# Surrogate-model predictions for materials that may not exist (not first-principles results)

cubic BAs(110)/pyrite CuS2(100), coincidence cell 2; ML-r2SCAN+rVV10 (remark: this method failed a lab check); work of separation: 1.02 J/m^2